Output of a DFT surrogate:

Crystal	Space group	Method	Summed IR intensity ΣI_IR [km/mol]
Sb4MgO9	P4/mcc, #124	ML-r2SCAN	12280
ZnTl2S6	Cmce, #64	ML-r2SCAN	1777
ZnBiGaSe2S2	C2	ML-r2SCAN	2238
Cs2BaCr2Te8	R-3m	ML-r2SCAN	1268